monoclinic NaLiCaSnBr6(111) slab [C2/c] / ML-DFT-r2SCAN / surface energy: 0.16 J/m²
LuZnO3 [Cmc21], (110) surface / ML-r2SCAN+U / surface energy: 0.95 J/m²